Within ML-r²SCAN with HSE06's shift, amorphous Si45Al34Ni21 oxide (remark: a learned potential made the glass; this method failed a lab check) is found to have a predicted Tauc gap of 5.03 eV.

a-Si-Ta-O-N (cation ratio Si:Ta = 72:28, N/(N+O) = 0.05) was studied in ML-r²SCAN with HSE06's shift (remark: a learned potential made the glass; this method failed a lab check), where its predicted Tauc gap equals 4.79 eV.

Within ML-r²SCAN with HSE06's shift, a-NbGeOx (Nb:Ge = 61:39) (remark: a learned potential made the glass; this method failed a lab check) is found to have a predicted Tauc gap of 4.47 eV.

Within ML-r²SCAN with HSE06's shift, a-BTiSrOx (B:Ti:Sr = 58:25:17) (remark: a learned potential made the glass; this method failed a lab check) is found to have a predicted Tauc gap of 4.45 eV.